Approximate values from a learned model for known or invented materials.

ML-r2SCAN+rVV10 run on ordered K₀.₅Na₀.₅ScCl₄(012) surface [#10], from the bulk band edges finished: E_vac − E_VBM = 7.84 eV
ML-HSE06 run on RuSnAcO₆ [#163], Ni replacing Ru (remark: further charges may be stable) finished: (+/0) thermodynamic transition level above the valence band edge = 0.43 eV
ML-r2SCAN+rVV10 run on Ba₃Si₃Ni₄Bi₄Pt(001) surface [#10] finished: WF = 2.56 eV
ML-r2SCAN run on NbRb₂Te₃O₁₂(101̄1) surface [#166] finished: surface energy per unit area = 0.64 J/m²
ML-HSE06 run on Tm8Ti4MoS3O32 [Cc] finished: high-frequency dielectric constant ε∞ = 3.83
ML-r2SCAN run on Mg₂SrSi₂O₇ [#15] finished: ΔEf = -3.13 eV per atom
ML-r2SCAN+rVV10 run on K3CuSbPS7 [P1] finished: ΔEf = -0.82 eV per atom
ML-r2SCAN run on PdIn2 [P4/mmm], Pd and In on each other's sites, charge: 0 finished: energy cost of swapping two nearby atoms = 1.85 eV
ML-r2SCAN run on OsCeSi(101) surface [#129] finished: surface energy per unit area = 1.62 J/m²
ML-r2SCAN run on GaZn₃LuO₆ [#160] finished: me* = 0.30 m_0
ML-r2SCAN+rVV10 run on a-Ti₁₉.₈Zr₇.₅Al₄.₈Si₂O₆₅.₉ (remark: a learned potential made the glass) finished: Young's modulus (Y) = 127 GPa
ML-GW (G₀W₀@HSE06) run on AgPSe₂ [#72] finished: predicted band gap Eg = 1.17 eV
ML-r2SCAN+rVV10 with HSE06 band edges run on film of cubic CsH (100) on rhombohedral Bi₂GeTe₄ (0001) finished: VBO (CsH relative to Bi₂GeTe₄) = 0.57 eV
ML-r2SCAN and PBEsol+U run on Sn₂O(CN₂) (tin(II) oxide carbodiimide) [#56] finished: high-frequency dielectric constant ε∞ = 6.53
ML-r2SCAN+rVV10 with HSE06 band edges run on film of cubic AlP (110) on cubic KZnF₃ (100), lattice match 2 finished: VBO (AlP relative to KZnF₃) = 3.23 eV
ML-r2SCAN+rVV10 run on monolayer SnS2 on VS2 finished: unrelaxed work of separation W_sep = 0.24 J/m²
ML-TASK run on Nb₃HoO₆ [#182] (remark: 4f levels left out) finished: predicted band gap Eg = 1.81 eV
ML-r2SCAN+rVV10 run on C₁₂H₃₂Br₂CoO₁₀ [#2] finished: valence-band hole effective mass = 27.8 m_0
ML-r2SCAN+U run on Ca3CdO4 [Cmmm], (131) surface, from the bulk band edges finished: E_vac − E_VBM = 4.62 eV
ML-r2SCAN+U run on MnZnMg₂O₄ [#121], Mn–Zn exchange defect, charge: 0 finished: energy cost of swapping two nearby atoms = 0.47 eV
ML-r2SCAN+rVV10 run on Zn₂Mg₂LuCl₁₁ [#55], temp. 300 K finished: isotopically pure lattice thermal conductivity = 0.88 W m⁻¹ K⁻¹
ML-r2SCAN run on Ru₃Si gate electrode on Al₂O₃ (remark: a learned potential made the glass) finished: unrelaxed work of separation = 1.41 J/m²
an ML model of a dielectric-dependent hybrid+SOC run on interface of CaHfₓSn₁₋ₓO₃ (x = 0.75) with LaLuO₃, coherently strained to (001)-oriented PbHfO₃ (remark: this method failed a lab check) finished: VBO (CaHf₀.₇₅Sn₀.₂₅O₃ relative to LaLuO₃) = -0.89 eV
ML-r2SCAN+rVV10 run on NiSi₂ (110)/1L ZrS₂ finished: unrelaxed work of separation W_sep = 0.39 J/m²